Crystal	Space group	Method	Cohesive energy E_c [eV per atom]
Co1 O8 Sn1 Ta2	Immm, No. 71	ML-DFT (r2SCAN)	6.4
Br1 Cl1 Nb1 S2	P-1, No. 2	ML-r2SCAN+rVV10	4.3
Al2 In2 Mg9 Pr1 Pt4 Zr6	Amm2, No. 38	ML-DFT (r2SCAN)	4.3
Pt1 Si1 Ta1	I4/mmm, No. 139	ML-DFT (r2SCAN)	6.8
Mn6 Rh5	Immm, No. 71	ML-DFT (r2SCAN)	4.7
Ba2 H3 P3 Sr1 Zn3	P-1, No. 2	ML-DFT (r2SCAN)	3.0
K2TlCd2Cl7	I4/mmm	ML-r2SCAN+rVV10	3.0
In6 Ir1 La4 Rh1 Si4	P4/mmm, No. 123	ML-DFT (r2SCAN)	4.5